Compound; Functional; Free energy of segregation to grain boundaries [eV]
O solute in hcp Co at 700 K; ML-DFT (r2SCAN); -0.9
Hg impurity in Cu at T = 900 K; ML-DFT (r2SCAN); -0.5
Se impurity in Rh at T = 500 K; ML-DFT (r2SCAN); -1.1
Co in hcp Co at 600 K; ML-DFT (r2SCAN); -0.1
Pd in Rh at 900 K; ML-DFT (r2SCAN); -0.2
B impurity in Al at T = 400 K; ML-DFT (r2SCAN); -0.9
Br in Ti at 450 K; ML-DFT (r2SCAN); -0.6
Se in Ta at 900 K; ML-DFT (r2SCAN); -1.6
Tc impurity in Cu at T = 650 K; ML-DFT (r2SCAN); -0.3
Pd impurity in Au at T = 550 K; ML-DFT (r2SCAN); -0.1
Ba impurity in Mo at T = 500 K; ML-DFT (r2SCAN); -2.6
Br impurity in Rh at T = 800 K; ML-DFT (r2SCAN); -1.4
S impurity in Ir at T = 450 K; ML-DFT (r2SCAN); -1.9
Fe impurity in Ag at T = 550 K; ML-DFT (r2SCAN); -0.1
Au impurity in Ta at T = 900 K; ML-DFT (r2SCAN); -0.5
Pt impurity in Ir at T = 600 K; ML-DFT (r2SCAN); -0.3
Zr impurity in Al at T = 800 K; ML-DFT (r2SCAN); -0.4
Ir impurity in Ti at T = 800 K; ML-DFT (r2SCAN); -0.5
Ge impurity in W at T = 650 K; ML-DFT (r2SCAN); -1.5
N impurity in Cu at T = 400 K; ML-DFT (r2SCAN); -0.7
Be impurity in Pd at T = 750 K; ML-DFT (r2SCAN); -0.5
Ca impurity in Cu at T = 650 K; ML-DFT (r2SCAN); -1.4
Cu impurity in Ti at T = 900 K; ML-DFT (r2SCAN); -0.4
Ba impurity in Al at T = 750 K; ML-DFT (r2SCAN); -2.2
Mg impurity in W at T = 550 K; ML-DFT (r2SCAN); -0.8
Ca impurity in Pd at T = 800 K; ML-DFT (r2SCAN); -0.5
Cr solute in hcp Co at 900 K; ML-DFT (r2SCAN); -0.2
P impurity in Ti at T = 400 K; ML-DFT (r2SCAN); -0.7
Hf in Rh at 600 K; ML-DFT (r2SCAN); -0.3
Au impurity in Ir at T = 550 K; ML-DFT (r2SCAN); -0.7
Au in Ni at 450 K; ML-DFT (r2SCAN); -0.6
S impurity in Cu at T = 700 K; ML-DFT (r2SCAN); -1.0